Predictions of a model fitted to DFT (not first-principles results).

intermetallic Au3Hf2In3 in Immm, No. 71 was studied in ML-r2SCAN, where its ρλ product along the best axis equals 12.9 ×10⁻¹⁶ Ω m². Within ML-r2SCAN, SrHf2NbSb2N2 in P-6m2, No. 187 is found to have a ρλ product along the best axis of 15.2 ×10⁻¹⁶ Ω m². niobium cobalt antimonide (Nb2CoSb3) in P-4m2, No. 115 was studied in ML-r2SCAN, where its ρλ product along the best axis equals 22.2 ×10⁻¹⁶ Ω m². Within ML-r2SCAN, intermetallic MnPd3Al2 in Cmmm, No. 65 is found to have a ρλ product along the best axis of 11.2 ×10⁻¹⁶ Ω m². Within ML-r2SCAN, SrScGa3FeNi3 in I-4m2, No. 119 is found to have a ρλ product along the best axis of 16.3 ×10⁻¹⁶ Ω m². Mn3AlCoCu14Sn in Pm was studied in ML-r2SCAN, where its ρλ product along the best axis equals 12.1 ×10⁻¹⁶ Ω m². MgNiRhPd in Pmmm was studied in ML-r2SCAN, where its ρλ product along the best axis equals 8.1 ×10⁻¹⁶ Ω m². Within ML-r2SCAN, intermetallic Nd2Ga12CoIr in P1, No. 1 is found to have a ρλ product along the best axis of 18.3 ×10⁻¹⁶ Ω m². Within ML-r2SCAN, NbSn2GeSb2 in Pmma, No. 51 is found to have a ρλ product along the best axis of 20.1 ×10⁻¹⁶ Ω m². Within ML-r2SCAN, Y3Ir2Si2 in I4/m is found to have a ρλ product along the best axis of 16.2 ×10⁻¹⁶ Ω m². Within ML-r²SCAN+rVV10, Ba3Cu2Sb4 in C2/m is found to have a ρλ product along the best axis of 76 ×10⁻¹⁶ Ω m². Within ML-r²SCAN+rVV10, scandium bismuth selenide (Sc2BiSe) in R3m, No. 160 is found to have a ρλ product along the best axis of 18.0 ×10⁻¹⁶ Ω m². intermetallic SrMg2In4 in I4/mmm, No. 139 was studied in ML-r2SCAN, where its ρλ product along the best axis equals 13.0 ×10⁻¹⁶ Ω m². intermetallic La3Sc2Al10Zn25 in P-6m2, No. 187 was studied in ML-r2SCAN, where its ρλ product along the best axis equals 19.1 ×10⁻¹⁶ Ω m². zirconium indium carbide (Zr5In2C3) in R-3m, No. 166 was studied in ML-r2SCAN, where its ρλ product along the best axis equals 17.5 ×10⁻¹⁶ Ω m². intermetallic WNi6In in P4/mmm, No. 123 was studied in ML-r2SCAN, where its ρλ product along the best axis equals 15.2 ×10⁻¹⁶ Ω m². Within ML-r²SCAN+U, vanadium iridium palladium oxide (V3Ir5PdO21) in P-31m, No. 162 is found to have a ρλ product along the best axis of 30.5 ×10⁻¹⁶ Ω m². Ti3VGa4Ir3W in Pmma, No. 51 was studied in ML-r2SCAN, where its ρλ product along the best axis equals 22.5 ×10⁻¹⁶ Ω m². Within ML-r2SCAN, intermetallic CaIn2Al2 in P4/nmm, No. 129 is found to have a ρλ product along the best axis of 18.8 ×10⁻¹⁶ Ω m². intermetallic Ru2CuZn9 in Pmma, No. 51 was studied in ML-r2SCAN, where its ρλ product along the best axis equals 13.1 ×10⁻¹⁶ Ω m². Within ML-r2SCAN, LiThSb2 in I4/mmm is found to have a ρλ product along the best axis of 19.7 ×10⁻¹⁶ Ω m². La15ZnSn2Pd5Ru in C2/m, No. 12 was studied in ML-r²SCAN+rVV10, where its ρλ product along the best axis equals 27.8 ×10⁻¹⁶ Ω m². Within ML-r2SCAN, ZnMnNiP2 in I-4m2 is found to have a ρλ product along the best axis of 18.2 ×10⁻¹⁶ Ω m². Within ML-r2SCAN, Nb5Ni2Pd in I4/mcm is found to have a ρλ product along the best axis of 12.5 ×10⁻¹⁶ Ω m².